Neural-network predictions for real and hypothetical materials:

ML-DFT-r2SCAN run on V3W deposited on HfO2 (remark: a learned potential made the glass; this method failed a lab check) finished: effective work function = 3.77 eV
ML-DFT-r2SCAN run on largely disordered Os3Ca deposited on ZrO2 (remark: a learned potential made the glass; this method failed a lab check) finished: effective work function = 3.73 eV
ML-DFT-r2SCAN run on largely disordered BaLa deposited on Al2O3 (remark: a learned potential made the glass; this method failed a lab check) finished: effective work function = 3.19 eV
ML-DFT-r2SCAN run on crystalline Zr3Nb deposited on HfO2 (remark: a learned potential made the glass; this method failed a lab check) finished: effective work function = 3.59 eV
ML-DFT-r2SCAN run on Ir3Ni deposited on HfO2 (remark: a learned potential made the glass; this method failed a lab check) finished: effective work function = 4.68 eV
ML-DFT-r2SCAN run on W3Pd deposited on ZrO2 (remark: a learned potential made the glass; this method failed a lab check) finished: effective work function = 4.16 eV
ML-DFT-r2SCAN run on Si3N deposited on ZrO2 (remark: a learned potential made the glass; this method failed a lab check) finished: effective work function = 3.76 eV
ML-DFT-r2SCAN run on largely disordered LuTi deposited on HfSiO4 (remark: a learned potential made the glass; this method failed a lab check) finished: effective work function = 3.65 eV
ML-DFT-r2SCAN run on crystalline Ni3Ir deposited on HfO2, with 4.5 interfacial O atoms per nm² (remark: a learned potential made the glass; this method failed a lab check) finished: effective work function = 5.46 eV
ML-DFT-r2SCAN run on largely disordered CdHf deposited on HfO2 (remark: a learned potential made the glass; this method failed a lab check) finished: effective work function = 3.52 eV
ML-DFT-r2SCAN run on largely disordered Co3Ca deposited on HfSiO4 (remark: a learned potential made the glass; this method failed a lab check) finished: effective work function = 3.74 eV
ML-DFT-r2SCAN run on Nb3Fe on amorphous Al2O3 (remark: a learned potential made the glass; this method failed a lab check) finished: effective work function = 3.85 eV
ML-DFT-r2SCAN run on crystalline Mo3Ti on amorphous HfO2 with 2 O/nm² between them (remark: a learned potential made the glass; this method failed a lab check) finished: effective work function = 3.96 eV
ML-DFT-r2SCAN run on Ca3Lu deposited on HfSiO4 (remark: a learned potential made the glass; this method failed a lab check) finished: effective work function = 3.64 eV
ML-DFT-r2SCAN run on CaZr deposited on ZrO2 (remark: a learned potential made the glass; this method failed a lab check) finished: effective work function = 3.57 eV
ML-DFT-r2SCAN run on Nb3Cu deposited on Al2O3 (remark: a learned potential made the glass; this method failed a lab check) finished: effective work function = 3.92 eV
ML-DFT-r2SCAN run on Lu3Co deposited on HfSiO4 (remark: a learned potential made the glass; this method failed a lab check) finished: effective work function = 3.71 eV
ML-DFT-r2SCAN run on Mo3Ni deposited on Al2O3 (remark: a learned potential made the glass; this method failed a lab check) finished: effective work function = 4.09 eV
ML-DFT-r2SCAN run on NbIr on amorphous SiO2 (remark: a learned potential made the glass; this method failed a lab check) finished: effective work function = 4.09 eV
ML-DFT-r2SCAN run on crystalline LaTi on amorphous Al2O3 (remark: a learned potential made the glass; this method failed a lab check) finished: effective work function = 3.27 eV
ML-DFT-r2SCAN run on Al3Os deposited on HfSiO4 (remark: a learned potential made the glass; this method failed a lab check) finished: effective work function = 3.97 eV
ML-DFT-r2SCAN run on IrZn deposited on Al2O3 (remark: a learned potential made the glass; this method failed a lab check) finished: effective work function = 4.07 eV
ML-DFT-r2SCAN run on CrHf deposited on HfSiO4, with 2 interfacial O atoms per nm² (remark: a learned potential made the glass; this method failed a lab check) finished: effective work function = 3.94 eV
ML-DFT-r2SCAN run on Y on amorphous Al2O3 (remark: a learned potential made the glass; this method failed a lab check) finished: effective work function = 3.43 eV